- Fm-3m BaSe(100) on Pna21 CdP2(100): ML-r2SCAN+rVV10 (remark: this method failed a lab check) W_sep 0.54 J/m^2
- Fm-3m La(111) on R-3m NaScO2(0001): ML-r2SCAN+rVV10 (remark: this method failed a lab check) W_sep 0.49 J/m^2
- tetragonal Hf2Ge (211)/cubic MgSe2 (100): ML-r2SCAN+rVV10 (remark: this method failed a lab check) W_sep 2.38 J/m^2
- Pm-3m HoTl(110) on P63/m Si3N4(0001), fit 2: ML-r2SCAN+rVV10 (remark: this method failed a lab check) W_sep 2.99 J/m^2
- hexagonal Be (0001)/hexagonal CaAgP (10-10): ML-r2SCAN+rVV10 (remark: this method failed a lab check) W_sep 1.99 J/m^2
- tetragonal NbP (001)/tetragonal Si3Ge (210) [diamond structure (310)], fit 2: ML-r2SCAN+rVV10 (remark: this method failed a lab check) W_sep 3.53 J/m^2
- pyrochlore-type La2Zr2O7 (110)/orthorhombic Sr2Ta2O7 (010): ML-r2SCAN+rVV10 (remark: this method failed a lab check) W_sep 0.90 J/m^2
- rutile-type IrO2 (100)/cubic GeTe (110): ML-r2SCAN+rVV10 (remark: this method failed a lab check) W_sep 1.99 J/m^2
- tetragonal TaP (103)/hexagonal Dy (10-11): ML-r2SCAN+rVV10 (remark: this method failed a lab check) W_sep 3.41 J/m^2
- hexagonal MoS2 (0001)/trigonal La2O3 (0001): ML-r2SCAN+rVV10 (remark: this method failed a lab check) W_sep 0.39 J/m^2
- Fm-3m CoSi2(110) on Pbam PbZrO3(100), fit 2: ML-r2SCAN+rVV10 (remark: this method failed a lab check) W_sep 0.88 J/m^2
- tetragonal AgGaSe2 (101)/hexagonal YCu5 (0001): ML-r2SCAN+rVV10 (remark: this method failed a lab check) W_sep 1.89 J/m^2
- orthorhombic Si2N2O (110)/cubic MgAg (110): ML-r2SCAN+rVV10 (remark: this method failed a lab check) W_sep 1.95 J/m^2
- Im-3m W(110) on Pnma MgB4(101): ML-r2SCAN+rVV10 (remark: this method failed a lab check) W_sep 3.55 J/m^2
- SiO2 (110) (I-42d)/tetragonal TiAl (110): ML-r2SCAN+rVV10 (remark: this method failed a lab check) W_sep 2.10 J/m^2
- tetragonal TaRu (101)/rhombohedral Ga2O3 (01-12): ML-r2SCAN+rVV10 (remark: this method failed a lab check) W_sep 2.95 J/m^2
- P-3m1 SiTe2(0001) on P42/nmc ZrO2(001), fit 3: ML-r2SCAN+rVV10 (remark: this method failed a lab check) W_sep 0.31 J/m^2
- rhombohedral Bi4Se3 (0001)/SiO2 (100) (I-42d): ML-r2SCAN+rVV10 (remark: this method failed a lab check) W_sep 0.99 J/m^2
- cubic CaS (100)/tetragonal Mn3Ga (112): ML-r2SCAN+rVV10 (remark: this method failed a lab check) W_sep 0.96 J/m^2
- Pmmn Cu3Al(001) on Pnnm CaCl2(010): ML-r2SCAN+rVV10 (remark: this method failed a lab check) W_sep 0.43 J/m^2
- monoclinic InGa3N4 (010) [wurtzite (11-20)]/CdTi2O5 (001) (Cmcm): ML-r2SCAN+rVV10 (remark: this method failed a lab check) W_sep 1.59 J/m^2
- hexagonal Ru (0001)/tetragonal Ir3Si (001): ML-r2SCAN+rVV10 (remark: this method failed a lab check) W_sep 5.90 J/m^2
- hexagonal NbN (10-12)/cubic YSe (100): ML-r2SCAN+rVV10 (remark: this method failed a lab check) W_sep 2.29 J/m^2
- orthorhombic InS (010)/cubic LaP (100): ML-r2SCAN+rVV10 (remark: this method failed a lab check) W_sep 0.89 J/m^2